Surrogate-model predictions

* Pm-3n V3Sb(100) on Fm-3m Ag(111): ML-estimated r²SCAN+rVV10 work of separation 2.22 J m⁻²
* Ti(10$\bar{1}$0) grown on AuI(001): ML-estimated r²SCAN+rVV10 (remark: this method failed a lab check: work of separation) work of separation 1.66 J m⁻²
* CaO$_{2}$(001) grown on ZnF$_{2}$(110): ML-estimated r²SCAN+rVV10 work of separation 0.63 J m⁻²
* WSi$_{2}$(101) grown on BaAg$_{2}$(112): ML-estimated r²SCAN+rVV10 work of separation 2.09 J m⁻²
* Ce(111)/PtCoO$_{2}$(01$\bar{1}$2) interface: ML-estimated r²SCAN+rVV10 (remark: this method has passed no lab check, and failed one on pairs that react) work of separation 3.58 J m⁻²
* P63/mmc Be(10-10) on F-43m InSb(110): ML-estimated r²SCAN+rVV10 (remark: this method failed a lab check: work of separation) work of separation 1.15 J m⁻²
* KNbO$_{3}$(100) grown on NaBr(110): ML-estimated r²SCAN+rVV10 work of separation 0.32 J m⁻²
* Ir(110) grown on TaSi$_{2}$(10$\bar{1}$0): ML-estimated r²SCAN+rVV10 work of separation 6.09 J m⁻²
* TiSi(001) grown on Sc$_{2}$C(0001): ML-estimated r²SCAN+rVV10 work of separation 2.47 J m⁻²
* ScGe(001) grown on Mg$_{2}$GeO$_{4}$(111): ML-estimated r²SCAN+rVV10 (remark: this method failed a lab check: work of separation) work of separation 2.25 J m⁻²
* Pmmn Cu3Sn(001) on P-3m1 PdTe2(0001): ML-estimated r²SCAN+rVV10 work of separation 0.9 J m⁻²
* P63mc BeO(10-10) on C2/m BiSe2(10-1): ML-estimated r²SCAN+rVV10 work of separation 0.47 J m⁻²
* CoGe$_{2}$(201) grown on Re(10$\bar{1}$0): ML-estimated r²SCAN+rVV10 work of separation 3.76 J m⁻²
* I41md NbAs(103) on I4/mcm Ir3Si(001): ML-estimated r²SCAN+rVV10 work of separation 3.55 J m⁻²
* Pm-3m HoTl(111) on P21/c ZrO2(110): ML-estimated r²SCAN+rVV10 (remark: this method failed a lab check: work of separation) work of separation 1.84 J m⁻²
* TiB$_{2}$(10$\bar{1}$1) grown on NbC(100): ML-estimated r²SCAN+rVV10 work of separation 2.73 J m⁻²